Machine-learning estimates, not calculations

Compound & Space group & Case & Method & Remark & Result \\
\hline
monoclinic HfO2 & P21/c & C on Hf's site next to interstitial F & estimated HSE06 hybrid DFT & - & pairing energy (positive if bound) for E_F at the CBM -0.16 eV \\
antiferrodistortive STO & - & manganese interstitial complexed with a substitutional lanthanum impurity at the strontium site & ML-HSE06 hybrid DFT & - & pairing energy (positive if bound) for (La_Sr-Mn_i)[3+] from La_Sr[+] + Mn_i[2+] -0.09 eV \\
4H-silicon carbide & P6_3mc & substitutional nitrogen impurity at the carbon site complexed with a substitutional arsenic impurity at the carbon site & estimated HSE06 hybrid DFT & - & pairing energy (positive if bound) for E_F at the CBM 0.43 eV \\
silicon nitride & P6_3/m & interstitial arsenic (As_i) diffusion, β-phase, net charge 0 & surrogate HSE06 hybrid DFT & - & migration barrier 0.26 eV \\
zinc-blende aluminum arsenide & - & vanadium interstitial complexed with the arsenic vacancy & surrogate HSE06 hybrid DFT & - & pairing energy (positive if bound) for E_F at midgap 1.37 eV \\
ZrO2 & P42/nmc & Pt migration by the interstitial mechanism, tetragonal, charge +2 & ML-HSE06 hybrid DFT & - & migration barrier 1.99 eV \\
tetragonal rutile stannic oxide & - & substitutional cadmium impurity at the tin site complexed with a substitutional calcium impurity at the tin site & ML-HSE06 hybrid DFT & - & pairing energy (positive if bound) for neutral pair from neutral constituents 1.35 eV \\
alpha-Al2O3 & R-3c & Sn on Al's site next to Zr on Al's site & surrogate HSE06 hybrid DFT & shallow levels aren't counted & acceptor ionization energy (0/-) 6.63 eV \\